| formula | method | free energy change per solute atom on segregation from the bulk to grain boundaries [eV] |
|---|---|---|
| Pd(Ge) alloy at 550 K | ML-r2SCAN meta-GGA | -0.61 |
| Rh(Ba) alloy at 400 K | ML-r2SCAN meta-GGA | -2.18 |